Machine-learning estimates, not calculations

## LiZn(111) (Fd-3m)/ZrGe2(021) (Cmcm)
ML-predicted r²SCAN+rVV10 results
work of separation: 1.55 J m⁻²

## Re(0001)/Ta2C(0001)
ML-predicted r²SCAN+rVV10 results
remark: this method has passed no lab check, and failed one on pairs that react
work of separation: 5.77 J m⁻²

## P42/mnm IrO2(100) on Pmn21 WTe2(001)
ML-predicted r²SCAN+rVV10 results
work of separation: 0.47 J m⁻²

## MgBr2(0001) (P-3m1)/LaCuOS(001) (P4/nmm)
ML-predicted r²SCAN+rVV10 results
work of separation: 0.33 J m⁻²